Rough figures, taken from calculations and perturbed at random.

For the barrier height for holes going from ZnSe0.5Te0.5 to Hg0.375Cd0.625S of ZnSe0.5Te0.5/Hg0.375Cd0.625S on InP(110), approximate HSE06 + SOC yields 0.8 eV.
For a system consisting of Al0.75Ga0.25As0.1875Sb0.8125/InP on InP(001), the approximate HSE06 + SOC barrier height for holes going from Al0.75Ga0.25As0.1875Sb0.8125 to InP is about 0.8 eV.
In approximate HSE06 + SOC, the barrier height for holes going from In0.625Ga0.375As0.25Sb0.75 to In0.5Al0.5As0.25Sb0.75 associated with an In0.625Ga0.375As0.25Sb0.75/In0.5Al0.5As0.25Sb0.75 heterostructure on In0.375Al0.625Sb(110) (remark: a layer has next to no gap) is 0.33 eV.
For an InP/In0.8125Al0.1875As0.5P0.5 heterostructure on InP(001), the barrier height for holes going from InP to In0.8125Al0.1875As0.5P0.5 expected from approximate HSE06 + SOC is -0.3 eV.
According to approximate HSE06 + SOC, the barrier height for holes going from Si0.125Ge0.875 to Si0.5Ge0.5 for a Si1−xGex (x = 0.875)/Si1−xGex (x = 0.5) heterostructure on Si0.5Ge0.5(001) equals about 0.16 eV.
Within approximate HSE06 + SOC, the barrier height for holes going from Zn0.4375Mg0.5625Se to CdS0.8125Se0.1875 for a ZnxMg1−xSe (x = 0.4375)/CdS1−xSex (x = 0.1875) heterostructure on InP(110) comes to about -0.1 eV.
Question: For LaLuO3/BaZr0.75Sn0.25O3 on LaLuO3(001), what is the barrier height for holes going from LaLuO3 to BaZr0.75Sn0.25O3 in approximate dielectric-dependent hybrid + SOC? Answer: about 0.66 eV.
Method: approximate HSE06 + SOC; property: barrier height for holes going from Cd0.75Mg0.25S to CdS; structure: a CdxMg1−xS (x = 0.75)/CdS heterostructure on InP(001); value: -0.15 eV.
Approximate HSE06 + SOC predicts the barrier height for holes going from Ge0.875Sn0.125 to GaAs for a Ge1−xSnx (x = 0.125)/GaAs heterostructure on AlAs0.8125Sb0.1875(110) to be 0.4 eV.
[approximate HSE06 + SOC] The barrier height for holes going from In0.0625Ga0.9375P0.3125Sb0.6875 to Hg0.1875Zn0.8125Se0.625Te0.375 for an In0.0625Ga0.9375P0.3125Sb0.6875/Hg0.1875Zn0.8125Se0.625Te0.375 heterostructure on InP(110) is 0.90 eV.
Turning to an In0.0625Al0.1875Ga0.75As/GaAs heterostructure on GaAs(110), the approximate HSE06 + SOC barrier height for holes going from In0.0625Al0.1875Ga0.75As to GaAs amounts to 0.05 eV.
Note on an InAs1−xSbx (x = 0.125)/Al0.875Ga0.125As0.0625Sb0.9375 heterostructure on InAs(001): barrier height for holes going from InAs0.875Sb0.125 to Al0.875Ga0.125As0.0625Sb0.9375 with approximate HSE06 + SOC is -0.1 eV.
Evaluating the barrier height for holes going from Al0.0625Ga0.9375As to In0.25Ga0.75P for an AlxGa1−xAs (x = 0.0625)/InxGa1−xP (x = 0.25) heterostructure on GaAs(001) with approximate HSE06 + SOC gives about 0.4 eV.
For a ZnO/Mg0.0625Cd0.25Zn0.6875O heterostructure on ZnO(0001) (remark: this method failed a lab check: barrier for holes), approximate HSE06 + SOC gives the barrier height for holes going from ZnO to Mg0.0625Cd0.25Zn0.6875O as about -0.09 eV.
The approximate HSE06 + SOC prediction for the barrier height for holes going from AlP to AlAs0.3125P0.6875 of an AlP/AlAs1−xPx (x = 0.6875) heterostructure on AlAs0.3125P0.6875(001) is -0.09 eV.
In the approximate HSE06 + SOC description of an InxGa1−xP (x = 0.4375)/AlxGa1−xAs (x = 0.875) heterostructure on GaAs(001), the barrier height for holes going from In0.4375Ga0.5625P to Al0.875Ga0.125As is about 0.2 eV.
